Approximate values from a learned model for real and hypothetical materials:

With ML-r²SCAN+rVV10, we obtain for P21/m Zn3Mo2O9(001) on Pm-3m PrHg(100) a shortest distance across of 2.32 Å. With ML-r²SCAN+rVV10, we obtain for the Ti2AlN(0001) [P63/mmc]/Al2O3(01-12) [R-3c] interface a shortest distance across of 2.06 Å. Calculations on P4/nmm ZrSiS(001) on R-3m PtCoO2(01-12) with ML-r²SCAN+rVV10 yield a shortest distance across of 2.24 Å. With ML-r²SCAN+rVV10, we obtain for the Nb4N5(100) [I4/m]/CsPbBr3(010) [Pnma] interface a shortest distance across of 2.55 Å. Calculations on R-3m BaGeF6(10-10) on Pm-3m NdB6(111) with ML-r²SCAN+rVV10 yield a shortest distance across of 2.17 Å. With ML-r²SCAN+rVV10, we obtain for the SrN2O6(100) [Pa-3]/Cu3NbSe4(100) [P-43m] interface a shortest distance across of 2.04 Å. With ML-r²SCAN+rVV10, we obtain for the PtTe(0001) [R-3m]/Cu(100) [Fm-3m] interface, lattice match 4 a shortest distance across of 2.54 Å. Calculations on the KLuS2(0001) [R-3m]/Cd(0001) [P63/mmc] interface with ML-r²SCAN+rVV10 yield a shortest distance across of 3.56 Å. Calculations on Pm-3m YbHg(100) on I4/mmm Pt2Si(112) with ML-r²SCAN+rVV10 yield a shortest distance across of 2.81 Å. With ML-r²SCAN+rVV10, we obtain for the RbDyO2(10-14) [R-3m]/SiC2N4(100) [Pn-3m] interface a shortest distance across of 1.62 Å. Calculations on Pbcn Mo2C(010) on P-6m2 TaN(10-10) with ML-r²SCAN+rVV10 yield a shortest distance across of 2.03 Å. With ML-r²SCAN+rVV10, we obtain for the ErAs(100) [Fm-3m]/Sc2O3(100) [Ia-3] interface a shortest distance across of 2.14 Å. Calculations on the MgSe2(110) [Pa-3]/CuBSe2(101) [I-42d] interface with ML-r²SCAN+rVV10 yield a shortest distance across of 2.29 Å. Calculations on the FePt(001) [P4/mmm]/CuRhO2(01-12) [R-3m] interface with ML-r²SCAN+rVV10 yield a shortest distance across of 1.88 Å. Calculations on the Ca(111) [Fm-3m]/MgTiO3(01-12) [R-3] interface with ML-r²SCAN+rVV10 yield a shortest distance across of 2.22 Å. Calculations on Pm-3m TbZn(110) on Cmcm FeAl6(001) with ML-r²SCAN+rVV10 yield a shortest distance across of 2.50 Å. Calculations on the MoN(10-10) [P63mc]/MgBr2(0001) [P-3m1] interface with ML-r²SCAN+rVV10 yield a shortest distance across of 3.02 Å. Calculations on the LaS(100) [Fm-3m]/Nb2GaC(0001) [P63/mmc] interface with ML-r²SCAN+rVV10 yield a shortest distance across of 2.61 Å. Calculations on the VNi3(001) [I4/mmm]/Sc2O3(100) [Ia-3] interface with ML-r²SCAN+rVV10 yield a shortest distance across of 1.83 Å. Calculations on the Ca4As2O(001) [I4/mmm]/Cu(100) [Fm-3m] interface with ML-r²SCAN+rVV10 yield a shortest distance across of 2.52 Å. With ML-r²SCAN+rVV10, we obtain for the PdCu3(100) [Pm-3m]/KCuO2(010) [Cmcm] interface a shortest distance across of 2.94 Å. With ML-r²SCAN+rVV10, we obtain for the YB12(100) [Fm-3m]/NbB2(0001) [P6/mmm] interface, lattice match 2 a shortest distance across of 2.16 Å. Calculations on the SrCN2(11-20) [R-3m]/Si(110) [Fd-3m] interface with ML-r²SCAN+rVV10 yield a shortest distance across of 1.87 Å. With ML-r²SCAN+rVV10, we obtain for the Te4O9(0001) [R-3]/TiAl3(001) [I4/mmm] interface a shortest distance across of 1.86 Å. With ML-r²SCAN+rVV10, we obtain for Fm-3m HfN(100) on Pnma ZrGe(001) a shortest distance across of 2.40 Å. Calculations on Fm-3m MgO(100) on P-3m1 BaMg2Bi2(0001) with ML-r²SCAN+rVV10 yield a shortest distance across of 2.08 Å. Calculations on the SrHfO3(010) [Pnma]/Sb2Se3(100) [Pnma] interface with ML-r²SCAN+rVV10 yield a shortest distance across of 2.33 Å. Calculations on the GaAs(110) [F-43m]/NiS(11-20) [R3m] interface with ML-r²SCAN+rVV10 yield a shortest distance across of 2.27 Å. With ML-r²SCAN+rVV10, we obtain for Fd-3m ZnGa2O4(110) on P-4m2 CdZnTe2(100) [zincblende (110)] a shortest distance across of 2.01 Å. Calculations on the GeSb2Te4(0001) [R-3m]/TlCl(100) [Pm-3m] interface, lattice match 2 with ML-r²SCAN+rVV10 yield a shortest distance across of 3.65 Å. With ML-r²SCAN+rVV10, we obtain for Fm-3m KI(100) on I-42m Cu2WS4(001) a shortest distance across of 3.47 Å. Calculations on the MoP(10-10) [P-6m2]/SiO2(100) [P41212] interface with ML-r²SCAN+rVV10 yield a shortest distance across of 1.65 Å.